## V<sub>7</sub>Hf<sub>6</sub>Fe<sub>2</sub> in P2/m, #10
ML-r²SCAN results
predicted electronic band gap: 0.00 eV

## Ba<sub>4</sub>PtSn<sub>11</sub>O<sub>16</sub> in Pm, #6
ML-r²SCAN results
predicted electronic band gap: 1.16 eV

## C<sub>12</sub>H<sub>18</sub>N<sub>2</sub>O<sub>3</sub>S in P-1, #2
ML-r²SCAN+rVV10 results
predicted electronic band gap: 3.66 eV

## KLiNb2O6 in Pm
ML-TASK results
predicted electronic band gap: 3.23 eV